Neural-network predictions for known or invented materials (not simulated directly):

formula & symmetry & method & valence-band density-of-states effective mass [m_0] \\
\hline
Li$_{2}$Zr$_{3}$O$_{7}$ & No. 11 & ML-r2SCAN meta-GGA & 7.8 \\
Cd$_{4}$Be$_{3}$Si$_{3}$O$_{12}$S & No. 218 & ML-r2SCAN meta-GGA & 21.1 \\
KGaSiO$_{4}$ & No. 159 & ML-r2SCAN meta-GGA & 8.6 \\
C$_{5}$H$_{9}$N$_{2}$O$_{8}$Sc & No. 20 & ML-r2SCAN+rVV10 & 7.0 \\
Cs2U2MgSe6 & C2/m & ML-r2SCAN+rVV10 & 7.2 \\
C$_{16}$H$_{15}$FN$_{2}$O$_{4}$ & No. 2 & ML-r2SCAN+rVV10 & 9.4 \\
KRaScZnBi$_{2}$F$_{14}$ & No. 7 & ML-r2SCAN meta-GGA & 8.3 \\
Ba$_{2}$AsIrO$_{6}$ & No. 225 & ML-r2SCAN+U & 9.5 \\
Rb$_{2}$CeScS$_{4}$ & No. 10 & ML-r2SCAN+rVV10 & 15.5 \\
CsHoAl$_{6}$Co$_{4}$Se$_{15}$ & No. 2 & ML-r2SCAN+rVV10 & 6.2 \\
RbNaRuO4 & P21/m & ML-r2SCAN meta-GGA & 16.0 \\
KLaP$_{4}$O$_{12}$ & No. 62 & ML-r2SCAN meta-GGA & 12.1 \\
Gd$_{2}$SiF$_{2}$ & No. 164 & ML-r2SCAN meta-GGA & 3.88 \\
C10H16O3 & P21 & ML-r2SCAN+rVV10 & 11.0 \\
C$_{3}$H$_{9}$Br$_{3}$As$_{2}$ & No. 14 & ML-r2SCAN+rVV10 & 5.5 \\
C$_{4}$H$_{8}$Ti$_{2}$O & No. 14 & ML-r2SCAN+rVV10 & 9.2 \\
ordered Mg$_{0.2}$Cd$_{0.8}$Te & No. 82 & ML-r2SCAN+rVV10 & 1.78 \\
Cs$_{2}$KAuBr$_{6}$ & No. 225 & ML-r2SCAN+rVV10 & 7.1 \\
Y(OH)$_{2}$I & No. 42 & ML-r2SCAN+rVV10 & 1.97 \\
La3TiS6 & Cmc21 & ML-r2SCAN+rVV10 & 9.1 \\
Fr4Cs8NiPd3F20 & P1 & ML-r2SCAN meta-GGA & 20.4 \\
S$_{4}$H$_{10}$ClMg & No. 62 & ML-r2SCAN+rVV10 & 5.4 \\
Sr$_{2}$SbF & No. 64 & ML-r2SCAN+rVV10 & 0.94 \\
C4H3P3O4 & P21/c & ML-r2SCAN+rVV10 & 7.3 \\
RbPtIO$_{6}$ & No. 149 & ML-r2SCAN meta-GGA & 16.5 \\
Ac$_{2}$CoSnO$_{6}$ & No. 12 & ML-r2SCAN+U & 3.28 \\
Mg$_{30}$MnVO$_{32}$ & No. 123 & ML-r2SCAN+U & 21.5 \\
BaCa$_{2}$Si$_{2}$Cl$_{2}$O$_{6}$ & No. 15 & ML-r2SCAN meta-GGA & 7.4 \\
SiGe$_{2}$O$_{6}$ & No. 15 & ML-r2SCAN meta-GGA & 6.4 \\
CaLaMoVO6 & P-1 & ML-r2SCAN+U & 5.7 \\
Fr$_{2}$MgF$_{4}$ & No. 139 & ML-r2SCAN meta-GGA & 11.7 \\
C$_{12}$H$_{22}$ClNO$_{4}$ & No. 4 & ML-r2SCAN+rVV10 & 13.5 \\